Calculated results with some random noise added

Formula, System, Theory, Remark, Binding energy (positive if they attract) (between neutral defects) [eV]
4H-SiC, "complex of As in place of one Si atom and an extra, interstitial N atom", approximate HSE06, N_i can rearrange into a lower defect, 1.43
"Hf0.5Zr0.5O2 in hafnia's polar orthorhombic form, with Hf and Zr in alternate (001) planes", nearest-neighbor pair of W substituting for Hf and substitutional La on the Zr sublattice, approximate HSE06, -, 3.07